Machine-learning estimates, not calculations

CuZn(110) on Li3PO4(110) (lithiophosphate structure) / ML-r²SCAN+rVV10 (remark: this method failed a lab check: a work of adhesion's change between two substrates) / work of separation 0.48 J/m²
Pd(001)/VSi-ended A15-type V3Si(001) stack / ML-r²SCAN+rVV10 (remark: this method has passed no lab check, and failed one on pairs that react) / work of separation 4.64 J/m²
P-62m Pd2Si(11-21) on P63/m Nb3Te4(10-10) / ML-r²SCAN+rVV10 / work of separation 1.52 J/m²
Fm-3m CoSi2(110) on Fm-3m Mg2Si(110) / ML-r²SCAN+rVV10 (remark: this method failed a lab check: work of separation) / work of separation 2.2 J/m²
monoclinic BiSe2(100) with a tetragonal CuAu(001) overlayer / ML-r²SCAN+rVV10 (remark: this method failed a lab check: work of separation) / work of separation 2.02 J/m²
monoclinic NiWO4(120) with a cubic CoCr2O4(111) overlayer / ML-r²SCAN+rVV10 / work of separation 1.37 J/m²
Pnma SrCaSn(100) on Fm-3m Li2S(111) / ML-r²SCAN+rVV10 / work of separation 0.64 J/m²
Rh(001)/rock salt-type KBr(001) stack / ML-r²SCAN+rVV10 (remark: this method failed a lab check: a work of adhesion's change between two substrates) / work of separation 0.63 J/m²
cubic RuGe(100) with a hexagonal CdS(11-20) overlayer / ML-r²SCAN+rVV10 / work of separation 1.38 J/m²
Fd-3m LaRh2(100) on Pm-3m MgAu(100) / ML-r²SCAN+rVV10 / work of separation 2.51 J/m²
rhombohedral Sr2NI(0001) with a cubic Pt(111) overlayer / ML-r²SCAN+rVV10 (remark: this method failed a lab check: work of separation) / work of separation 0.45 J/m²
cubic Li2AgSb(100) with a cubic Nb(100) overlayer / ML-r²SCAN+rVV10 (remark: this method failed a lab check: work of separation) / work of separation 2.07 J/m²
Fm-3m LaH2(111) on Fm-3m Pt(100) / ML-r²SCAN+rVV10 / work of separation 4.04 J/m²
tetragonal CoSn2(101) with a cubic LiGa(100) overlayer / ML-r²SCAN+rVV10 / work of separation 1.26 J/m²
Pnma NiSi(001) on Fm-3m ScS(100) / ML-r²SCAN+rVV10 / work of separation 1.57 J/m²
cubic HfMo2(100) with a cubic TiIr3(100) overlayer / ML-r²SCAN+rVV10 / work of separation 6.07 J/m²
rhombohedral RbErO2(0001) with a rhombohedral Ni3Se2(01-12) overlayer / ML-r²SCAN+rVV10 (remark: this method failed a lab check: work of separation) / work of separation 0.47 J/m²
rhombohedral LaCuO3(01-12) with a cubic YbHg(110) overlayer / ML-r²SCAN+rVV10 / work of separation 5.24 J/m²
tetragonal Fe2B(001) with a tetragonal MoO2(001) overlayer / ML-r²SCAN+rVV10 / work of separation 2.99 J/m²
orthorhombic ZnCl2(010) with a SiC(110) [F-43m] overlayer / ML-r²SCAN+rVV10 / work of separation 1.25 J/m²
P-62m TaN(10-10) on Pnma LaScO3(100) / ML-r²SCAN+rVV10 (remark: this method failed a lab check: work of separation) / work of separation 2.26 J/m²
rhombohedral GeTe(11-20) with a tetragonal Ag4SiO4(111) overlayer / ML-r²SCAN+rVV10 / work of separation 0.86 J/m²
P4/nmm ZrSiS(001) on P63mc InN(0001)B / ML-r²SCAN+rVV10 (remark: this method failed a lab check: work of separation) / work of separation 1.01 J/m²
tetragonal PbTiO3(100) with a cubic YPd3(110) overlayer / ML-r²SCAN+rVV10 (remark: this method failed a lab check: work of separation) / work of separation 1.99 J/m²
K(110)/rock salt-type NbN(110) stack / ML-r²SCAN+rVV10 (remark: this method has passed no lab check, and failed one on pairs that react) / work of separation 1.21 J/m²
orthorhombic GdGaO3(110) with a tetragonal SrCu2O2(100) overlayer / ML-r²SCAN+rVV10 / work of separation 1.68 J/m²
Im-3m Cs(100) on Fm-3m ThSe(100) / ML-r²SCAN+rVV10 / work of separation 0.3 J/m²
cubic Ni(100) with a hexagonal WC(10-11) overlayer / ML-r²SCAN+rVV10 / work of separation 4.58 J/m²
orthorhombic Y3Ge5(011) with an orthorhombic Cr3C2(001) overlayer / ML-r²SCAN+rVV10 / work of separation 3.37 J/m²
Cmcm BaZnOS(001) on P4/nmm PbClF(001) / ML-r²SCAN+rVV10 / work of separation 0.49 J/m²
trigonal Mg3Nb6O11(11-20) with a cubic Cs2PtCl6(110) overlayer / ML-r²SCAN+rVV10 / work of separation 1.51 J/m²
Au(111)/M′-fergusonite-type YTaO4(−111) stack / ML-r²SCAN+rVV10 (remark: this method failed a lab check: a work of adhesion's change between two substrates) / work of separation 0.58 J/m²